Estimates, from a fitted model

# ML-estimated lattice contribution to the thermal conductivity [W/mK]; ML-estimated compression modulus [GPa]; ML-estimated formation enthalpy [eV/atom]
EuZr2Sb2: 3.94 63 -1.0
La0.89Fe3.8Ru0.2Sb12.02: 1.44 91 -0.22
CrAgTe₂: 0.51 45.6 -0.32
SnY3SbTe7: 0.71 40.7 -1.1
Ag₂S₀.₉₇O₀.₀₃: 0.307 66 -0.11
FeBi2Te: 1.33 38.7 -0.09
CsCdFe₃P₄: 3.63 48.8 -0.43
GdSbAu: 2.20 79 -0.9